A fitted model's guesses for materials that may not exist:

Formula; Space group; Theory; E [GPa]
S12 Sr5 Th2 Y2; Pbam, No. 55; ML-r2SCAN+rVV10; 81
Mn4 Nb5 Ti1; P4/mmm, No. 123; ML-r²SCAN; 224
Cu3Mo5; Im-3m; ML-r²SCAN; 240
Ba2 Ga1 O6 Ta1; P-3m1, No. 164; ML-r²SCAN; 193
Sr2GaRuO6; C2/m; ML-r²SCAN; 178
ordered Mg0.5Zn0.5Al2SiN4; P-1, No. 2; ML-r2SCAN+rVV10; 309
Ba2Al8Ga2Fe7Sn2Sb4; P-1; ML-r²SCAN; 107
Al1 B4 Li1 O12 Si2; R-3, No. 148; ML-r²SCAN; 241
Ca7Zn2N8O; Cc; ML-GGA-PBEsol; 113
Ba1 Ca2 Cu12 F36; Im-3, No. 204; ML-r²SCAN; 102
Cu1 Ga4 Li6 O10; C2, No. 5; ML-r²SCAN; 174
ordered Ti0.75Zr0.25C; R-3m, No. 166; ML-r2SCAN+rVV10; 453